According to ML-r²SCAN+rVV10, Fr3Cs2AgSb2 [Cmmm] has a modulus of rigidity of 5.7 GPa.

According to ML-r²SCAN, ScTa₃Si₂O₁₀ [C2, No. 5] has a modulus of rigidity of 81 GPa.